formula; symmetry; method; bulk modulus [GPa]
terbium trialuminide (TbAl₃); Pmm2; ML-r2SCAN; 79
PdNi₂S₂; Amm2; ML-r2SCAN; 129
NaCaLaO₂Cl₄; Cm; ML-PBEsol; 24
AgPt₂Pd₉; P4/mmm; ML-r2SCAN; 187
Ga₄PtSr; Cmcm; ML-r2SCAN; 73
FeMnIrLa; P4/nmm; ML-r2SCAN; 93
La5Mg4O10; I4/mmm; ML-r2SCAN; 135
Ca₃LiSi₈; P321; ML-r2SCAN; 64
BaMnTaN3; P21/c; ML-r2SCAN; 84
GaTi₃Si₂Ge₃; P-3m1; ML-r2SCAN; 125
Y₂B₃C; Pmm2; ML-r2SCAN; 169
Hf4GeC2N; R-3m; ML-r2SCAN; 208
MgNiF; Cmcm; ML-r2SCAN; 86
CrLi₂NaO₄; Ima2; ML-r2SCAN+U; 60
Mg₂Ba₃As₄; Pccm; ML-r2SCAN+rVV10; 44
Mg2Ca2P2O; Cm; ML-r2SCAN; 66